- HfInAs in Pnma, orthorhombic: ML-r2SCAN+rVV10 (remark: probably metallic, and in good metals electrons carry most of the heat) minimum lattice thermal conductivity 0.548 W/(m K)
- ZnGeSiO5 in P2_1, monoclinic: ML-r2SCAN minimum lattice thermal conductivity 1.34 W/(m K)
- La5CO4 in R-3m: ML-r2SCAN (remark: probably metallic, and in good metals electrons carry most of the heat) minimum lattice thermal conductivity 0.92 W/(m K)
- RhIrCu2 in C2/m, monoclinic: ML-r2SCAN (remark: probably metallic, and in good metals electrons carry most of the heat) minimum lattice thermal conductivity 1.03 W/(m K)
- NbMoSi in P4/nmm, tetragonal: ML-r2SCAN (remark: probably metallic, and in good metals electrons carry most of the heat) minimum lattice thermal conductivity 1.25 W/(m K)
- ZrMn2Mg5 in I4/mmm: ML-r2SCAN (remark: probably metallic, and in good metals electrons carry most of the heat) minimum lattice thermal conductivity 0.93 W/(m K)
- Ta2CuSi in Amm2, orthorhombic: ML-r2SCAN (remark: probably metallic, and in good metals electrons carry most of the heat) minimum lattice thermal conductivity 1.05 W/(m K)
- CaPtAlGe in Cmcm, orthorhombic: ML-r2SCAN (remark: probably metallic, and in good metals electrons carry most of the heat) minimum lattice thermal conductivity 0.698 W/(m K)
- Y2VMoO6 in R3: ML-r2SCAN+U minimum lattice thermal conductivity 1.35 W/(m K)
- YS2In7 in I4/mmm, tetragonal: ML-r2SCAN (remark: probably metallic, and in good metals electrons carry most of the heat) minimum lattice thermal conductivity 0.457 W/(m K)
- Y3Si2Te8Br in C2/c: ML-r2SCAN minimum lattice thermal conductivity 0.326 W/(m K)
- Y4AlN2Bi in P-6m2: ML-r2SCAN (remark: probably metallic, and in good metals electrons carry most of the heat) minimum lattice thermal conductivity 0.810 W/(m K)
- NaLi(NO2)2 in Pmmm, orthorhombic: ML-r2SCAN minimum lattice thermal conductivity 1.15 W/(m K)
- SrBe(CO3)2 in P3m1: ML-r2SCAN minimum lattice thermal conductivity 1.41 W/(m K)
- Li2PtSi3 in P6_3/mmc, hexagonal: ML-r2SCAN (remark: probably metallic, and in good metals electrons carry most of the heat) minimum lattice thermal conductivity 1.19 W/(m K)
- LiBa2ReO6 in Fm-3m, cubic: ML-r2SCAN minimum lattice thermal conductivity 0.98 W/(m K)
- ScCd2 in P6_3/mmc, hexagonal: ML-r2SCAN (remark: probably metallic, and in good metals electrons carry most of the heat) minimum lattice thermal conductivity 0.636 W/(m K)
- GdRu2GeN in Cmcm: ML-r2SCAN (remark: probably metallic, and in good metals electrons carry most of the heat) minimum lattice thermal conductivity 0.98 W/(m K)
- BaAgN in P2_13, cubic: ML-r2SCAN+rVV10 minimum lattice thermal conductivity 0.480 W/(m K)
- MgZrCoAu in P-1, triclinic: ML-r2SCAN (remark: probably metallic, and in good metals electrons carry most of the heat) minimum lattice thermal conductivity 0.733 W/(m K)
- Mo2Mn3Ir in R-3m, rhombohedral: ML-r2SCAN (remark: probably metallic, and in good metals electrons carry most of the heat) minimum lattice thermal conductivity 1.13 W/(m K)
- Ag2Au3Cd3 in Immm: ML-r2SCAN (remark: probably metallic, and in good metals electrons carry most of the heat) minimum lattice thermal conductivity 0.464 W/(m K)
- LiIn2P2 in P6_3/mmc, hexagonal: ML-r2SCAN minimum lattice thermal conductivity 0.676 W/(m K)
- CaMg6Zr in P4/mmm, tetragonal: ML-r2SCAN (remark: probably metallic, and in good metals electrons carry most of the heat) minimum lattice thermal conductivity 0.788 W/(m K)